Machine-learning estimates, not calculations

Si, Zr–vacancy pair moving on the Si sublattice, 2+ charge state | ML-predicted HSE06 | migration barrier: 2.01 eV
monoclinic HfO2 (P2_1/c), Cd_Hf-Sc_Hf complex | ML-estimated HSE06 | pair binding energy for (Cd_Hf–Sc_Hf)× formed from Cd_Hf× + Sc_Hf× (> 0 is attractive): 0.74 eV
4H-CSi (P6_3mc), Ga_Si-Co_i complex | estimated HSE06 | pair binding energy for (Ga_Si–Co_i)× formed from Ga_Si′ + Co_i• (> 0 is attractive): 0.75 eV
α-Al2O3, As_Al-Fe_i complex | ML-predicted HSE06 | pair binding energy for (As_Al–Fe_i)× formed from As_Al× + Fe_i× (> 0 is attractive): 1.04 eV